Estimates, from a fitted model

For each compound: ML-estimated band gap energy [eV]; ML-estimated volume per atom [Å³]; ML-estimated energy of formation [eV atom⁻¹]; ML-estimated static relative permittivity; ML-estimated thermal conductivity [W/(cm K)]
CoCs3H7Br2O5 is 3.6, 17.1, -1.34, 6.1, 0.0086
Al0.24In0.76P (aluminum indium phosphide) is 2.0, 24, -0.45, 11.7, 0.121
CdTe0.9Se0.1Sb0.01 is 1.4, 33, -0.51, 10.7, 0.0222
Mn0.27Zn0.73SiN2 is 4.0, 10.9, -1.00, 10.0, 0.098
La3O14Sb3Zn2 is 3.9, 13.0, -2.54, 17.2, 0.0254
Cs3Bi2Cl8.7Br0.3 is 3.1, 34, -1.63, 12.1, 0.00273
Ba9Sn3W4O27 (barium tin tungsten oxide) is 3.7, 14.3, -2.76, 21.8, 0.0182
Fe0.01Co0.99F3 (iron cobalt fluoride) is 2.8, 12.2, -2.14, 7.2, 0.0399
Dy3InS6 is 2.1, 22, -1.93, 17.7, 0.0133
Cd1.57V0.0009Se0.4291 (cadmium vanadium selenide) is 0.42, 24, -0.22, 24.2, 0.0166
Sr2V2S3O15 is 2.5, 12.7, -2.28, 9.1, 0.0190
AgNb2SbS10 is 1.6, 23, -0.57, 14.1, 0.0115
Mo0.97O0.03Te2 is 0.9, 25, -0.32, 17.3, 0.147
Zn0.98Cu1.92Si0.85Ge0.1764Pb0.0036Se4 is 2.0, 21, -0.50, 10.3, 0.0177
CBr3.96F0.04 is 3.7, 31, 0.01, 3.84, 0.0106
SnCs2I2F4 is 2.4, 29, -2.29, 6.7, 0.0077
TlRhF6 is 2.7, 13.5, -1.81, 6.6, 0.0191
Cu1.97Zn0.98Ge0.09Si0.9114Ti0.0186Se4 is 2.0, 21, -0.51, 10.1, 0.0187
Cu1.85Zn0.66Cd0.44SnS2.87Se1.23 is 1.3, 21, -0.53, 11.6, 0.0214
CuCSN0.8Br0.2I0.04 is 3.4, 18.1, 0.11, 5.4, 0.0160
Tb(InSe2)3 is 1.0, 26, -1.01, 20.7, 0.0069
WLi3BrO4 is 4.9, 14.4, -2.25, 6.3, 0.0181
K2Ce2Gd2Se9 (potassium cerium gadolinium selenide) (C2/m) is 1.4, 29, -1.84, 13.9, 0.0130
RbTa3Ti2O12 is 3.3, 13.8, -3.09, 58, 0.0219
Hf2K3P5S18 is 2.8, 25, -0.90, 9.3, 0.0103
Ag2CdGeSe4 is 1.4, 26, -0.35, 10.5, 0.0055
Zn0.6Cd0.4Se is 2.2, 25, -0.80, 9.4, 0.0310
Ga1.99Cr0.01O3 (gallium chromium oxide) (R-3c) is 4.9, 9.7, -2.25, 13.6, 0.128
CdS2Cl6 is 3.3, 27, -0.62, 6.2, 0.0109
LiSb0.45Ta0.55O3 (R3c) is 4.2, 10.5, -2.49, 26.9, 0.0464
SnNdPSe is 0.59, 25, -1.22, 25.5, 0.0187
Rb4BiAs3S7 is 1.6, 29, -0.76, 15.1, 0.0055